Calculated results with some random noise added

| compound | space group | case | theory | remark | result |
|---|---|---|---|---|---|
| rock-salt MgO | - | Ga on Mg's site next to interstitial H | approximate HSE06 | - | binding energy (positive if they attract) (Ga_Mg(-1) + H_i(-1) → Ga_Mg–H_i(-2)) 0.1 eV |
| zinc-blende GaAs | F-43m | nearest-neighbour configuration of Si occupying one As site and B at a site normally held by Ga | approximate HSE06 | B_Ga–Si_As(-1) can rearrange into a lower defect | binding energy (positive if they attract) (B_Ga(0) + Si_As(-1) → B_Ga–Si_As(-1)) 0.32 eV |
| rutile GeO2 | - | 1NN complex of Ga on the Ge sublattice with a single As atom replacing Ge | approximate HSE06 | - | binding energy (positive if they attract) (Fermi level at mid-gap) 0.64 eV |
| monoclinic ZrO2 | - | extra H atom between lattice sites as a nearest neighbour of a single H interstitial | approximate HSE06 | - | defect-pair binding energy for H_i(-1) + H_i(+1) → H_i–H_i(0) 0.64 eV |
| θ-Al2O3 | - | substitutional Si on the Al site directly beside Ga at a site normally held by Al | approximate HSE06 | - | complex binding energy, Ga_Al(0) + Si_Al(-1) → Ga_Al–Si_Al(-1) 0.64 eV |
| diamond-cubic Ge | - | first-neighbour pair formed by the Ge monovacancy and the F_i defect | approximate HSE06 | - | charge-conserving binding energy for v_Ge(0) + F_i(-1) → v_Ge–F_i(-1) 1.81 eV |
| cubic Y2O3 | - | Hf on Y's site next to a vacancy of O | approximate HSE06 | - | pair binding energy (Hf_Y(+1) + v_O(0) → Hf_Y–v_O(+1)) 0.02 eV |
| Hf0.5Zr0.5O2 in hafnia's polar orthorhombic form, with Hf and Zr in alternate (001) planes | - | one Sr atom in place of a host Hf atom and one La atom in place of a host Hf atom on neighbouring sites | approximate HSE06 | the host may rearrange around La_Hf–Sr_Hf(+2); the host may rearrange around La_Hf(+2); the host may rearrange around Sr_Hf(+2) | binding energy (Fermi level at the host's own trapped hole's level) -0.61 eV |
| monoclinic HfO2 | - | nearest-neighbour pair of Y on the Hf sublattice and a single Lu atom replacing Hf | approximate HSE06 | - | binding energy for E_F pinned at the conduction band's bottom 0.02 eV |
| zincite (ZnO) | - | Cu_Zn-F_O pair | approximate HSE06 | - | binding energy for all-neutral constituents 0.71 eV |
| silicon | - | one Pt atom in place of a host Si atom as a nearest neighbour of the Te-on-Si substitution | approximate HSE06 | - | binding energy for Pt_Si(0) + Te_Si(+2) → Pt_Si–Te_Si(+2) 0.57 eV |
| A-type La2O3 | - | nearest-neighbour configuration of Y at a site normally held by La and the Sr_La substitutional defect | approximate HSE06 | - | binding energy in the neutral charge state 0.33 eV |
| zinc-blende InP | F-43m | complex of sulfur substituting for phosphorus and a vacancy on the phosphorus site | approximate HSE06 | the host may rearrange around S_P–v_P(0) | neutral-state association energy 0.71 eV |
| rhombohedral perovskite LaAlO3 | - | Sr-on-La substitution adjacent to Si substituting for Al | approximate HSE06 | - | complex binding energy, Si_Al(+1) + Sr_La(0) → Si_Al–Sr_La(+1) -0.02 eV |
| tetragonal SrTiO3 | - | nearest-neighbor pair of a vacancy on the Sr site and an Al_Ti substitution | approximate HSE06 | sensitive to the host's soft mode; the perfect host can distort, which the reference lacks | charge-conserving binding energy for Al_Ti(-1) + v_Sr(-2) → Al_Ti–v_Sr(-3) -0.26 eV |
| cubic diamond (C) | - | C_i defect as a nearest neighbour of the P-on-C substitution | approximate HSE06 | P_C–C_i(+1) is lower with its parts further apart | binding energy for P_C(+1) + C_i(0) → P_C–C_i(+1) 1.56 eV |
| 4H-SiC | - | substitutional B on the C site immediately neighbouring O substituting for C | approximate HSE06 | - | pair binding energy (B_C(-1) + O_C(0) → B_C–O_C(-1)) 0.52 eV |
| α-quartz SiO2 | P3221 | B at a Si site paired with Sn on the Si site | approximate HSE06 | the host may rearrange around B_Si–Sn_Si(+1) | binding energy (positive if they attract) (B_Si(+1) + Sn_Si(0) → B_Si–Sn_Si(+1)) 0.3 eV |
| β-Ga2O3 | - | Be on Ga's site next to a vacancy of Ga | approximate HSE06 | Be_Ga–v_Ga can rearrange into a lower defect; the host may rearrange around v_Ga(-2); v_Ga can rearrange into a lower defect | complex binding energy, Be_Ga(-1) + v_Ga(-2) → Be_Ga–v_Ga(-3) -0.48 eV |
| SiGe, ordered as zinc blende (the real alloy is random) | - | complex of B replacing a Si atom and a vacant Ge site | approximate HSE06 | B_Si–v_Ge(0) can rearrange into a lower defect; B_Si(-1) can rearrange into a lower defect; v_Ge(0) can rearrange into a lower defect | binding energy (positive if they attract) (between neutral defects) 0.51 eV |
| wurtzite GaN | - | C on Ga's site next to a vacancy of N | approximate HSE06 | C_Ga–v_N can rearrange into a lower defect | binding energy of the +4 complex 1.6 eV |
| bulk 2H-MoS2 | - | sulfur vacancy beside carbon substituting for sulfur | approximate HSE06 | - | binding energy (Fermi level at mid-gap) 1.16 eV |
| bixbyite In2O3 | Ia-3 | In vacancy beside Si substituting for In | approximate HSE06 | - | pair binding energy for a Fermi level at the conduction band's bottom 1.95 eV |
| zinc-blende GaP | - | S on the P site next to a Ga vacancy | approximate HSE06 | v_Ga can rearrange into a lower defect | stabilization energy of the pair in S_P(+1) + v_Ga(-3) → S_P–v_Ga(-2) 1.96 eV |
| wurtzite AlN | - | one B atom in place of a host Al atom paired with a vacant N site at nearest-neighbour distance | approximate HSE06 | B_Al–v_N(-3) can rearrange into a lower defect; B_Al–v_N can rearrange into a lower defect | equilibrium binding energy at the conduction band's bottom 0.99 eV |
| BN | F-43m | oxygen atom occupying a nitrogen site paired with a V_B vacancy | approximate HSE06 | - | binding energy for O_N(+1) + v_B(-1) → O_N–v_B(0) 3.34 eV |
| cuprite (Cu2O) | - | complex of a single Na atom replacing Cu and a vacancy left by a missing O atom at nearest-neighbour separation | approximate HSE06 | - | binding energy, neutral complex from neutral partners -0.08 eV |
| crystalline InGaZnO4, with Ga and Zn ordered in rows | - | nearest-neighbor pair of lithium at a zinc site and fluorine on the oxygen site | approximate HSE06 | - | binding energy, neutral complex from neutral partners 2.83 eV |
| ZnTe | F-43m | chlorine atom occupying a tellurium site paired with a hydrogen interstitial | approximate HSE06 | - | binding energy (positive if they attract) (Cl_Te(+1) + H_i(+1) → Cl_Te–H_i(+2)) -0.19 eV |
| wurtzite BeO | P63mc | V_O-H_i complex | approximate HSE06 | - | binding energy of the complex formed via v_O(+2) + H_i(+1) → v_O–H_i(+3) -1.1 eV |
| bulk 2H-WSe2 | - | 1NN complex of a single O atom replacing Se with N on the Se sublattice | approximate HSE06 | - | E_B (neutral) -0.08 eV |
| β-Si3N4 | - | complex of Al replacing a Si atom and an Al_Si substitution | approximate HSE06 | - | binding energy of the pair in charge state 0 0.07 eV |